A fitted model's guesses for materials that may not exist:

We ran ML-r²SCAN on ZnBeP₂ON₄ [Cmc2₁, No. 36] and found that its bulk modulus is 190 GPa.
We ran ML-r²SCAN+rVV10 with HSE06 band edges on the Mg₂NF(001)/Ge₄As₂Te₇(0001) heterojunction and found that its valence offset (film less substrate) is -0.8 eV.
We ran ML-r²SCAN on CaAgZnGe₂ (calcium silver zinc germanide) [I-4m2, No. 119] and found that its phonon-limited resistivity at 300 K is 15 μΩ cm.
When YMg14Ga [Cmmm] is calculated with ML-r²SCAN, the predicted band gap is 0.0 eV.
We ran ML-r²SCAN+D3 on a-Al–Ge–As–S (6 at.% Al, 16 at.% Ge, 21 at.% As and 57 at.% S) (remark: a learned potential made the glass) and found that its predicted gap without tail states is 2.1 eV.
We ran an ML model of a learned potential on amorphous Si55Y37Ti8 oxide and found that its density is 3.5 g/cm³.
When a (100) slab of Ga₄Sb₃N [P-43m, No. 215] is calculated with ML-r²SCAN, the surface energy is 0.5 J/m2.
We ran ML-r²SCAN on CaTi₉V₆W₈O₃₀ [Pmn2₁, No. 31] and found that its formation energy is -2.5 eV/atom.
We ran ML-r²SCAN+U on V₁₁Ni₃Pb₂O₂₄ (vanadium nickel lead oxide) [P2₁/m, No. 11] and found that its shear modulus is 65 GPa.
We ran ML-r²SCAN+rVV10 on Fm-3m LiCl(100) on R-3m Ba3Nb2O8(0001) (remark: this method failed a lab check) and found that its work of separation is 0.5 J/m².
When TaTi₃C₂Se₂ [Pm-3m, No. 221] is calculated with ML-PBEsol, the bulk modulus is 190 GPa.
When monolayer phosphorene contacted by Y(0001) is calculated with ML-r²SCAN+rVV10 with HSE06 band edges (remark: this method failed a lab check), the electron barrier is 0.7 eV.
We ran ML-r²SCAN on Ta₁₅AlGaNiN₁₀ [P1, No. 1] and found that its phonon-limited resistivity at 300 K is 95 μΩ cm.
When Pt(001) on BaO-ended BaTiO3(001) (cubic perovskite structure) is calculated with ML-r²SCAN+rVV10 with HSE06 band edges, the electron barrier is 1.9 eV.
When a hydrogen interstitial (Hᵢ) in RbY₃Tl₃GeRhO₁₀ [P-1, No. 2] (defect formation energy minimized over growth conditions) is calculated with ML-r²SCAN with HSE06 band edges (remark: further charges may be stable), the formation energy with Fermi level in mid gap is 1.0 eV.
When amorphous Ge25Te36Se39 is calculated with ML-r²SCAN+rVV10 (remark: a learned potential made the glass), the density is 4.8 g/cm³.
We ran ML-r²SCAN with HSE06's shift on a-Ge–Sb–Te–S (21 at.% Ge, 18 at.% Sb, 18 at.% Te and 43 at.% S) (remark: a learned potential made the glass; this method failed a lab check) and found that its predicted Tauc gap is 1.2 eV.
When a (10-11) slab of LiTaTe₂ (lithium tantalum telluride) [P6₃/mmc, No. 194] is calculated with ML-r²SCAN+rVV10, the surface energy is 0.7 J/m2.
When LaS(100)/Si₃Ge(110) [diamond structure (100)] is calculated with ML-r²SCAN+rVV10 with HSE06 band edges (remark: this method failed a lab check), the electron barrier is 0.6 eV.
When VP on Ge(110) is calculated with ML-r²SCAN with HSE06 band edges (remark: this method failed a lab check), the electron barrier is 0.6 eV.
We ran ML-r²SCAN+rVV10 on a (010) slab of Na₃TaS₄ (sodium tantalum sulfide) [Pnma, No. 62] and found that its ionization energy is 5.3 eV.
When a-Zn₀.₅₇W₀.₂₈Al₀.₁₅Ox is calculated with ML-r²SCAN+rVV10 (remark: a learned potential made the glass), the formation energy is -2.1 eV/atom.
We ran ML-r²SCAN+U on Ca₂MnTaO₆ (calcium manganese tantalum oxide) [P-1, No. 2] and found that its hole mass is 2.4 m_e.
We ran ML-r²SCAN+rVV10 on CsAlWSi₂N₅ [P3, No. 143] and found that its plasma frequency is 2.4 eV.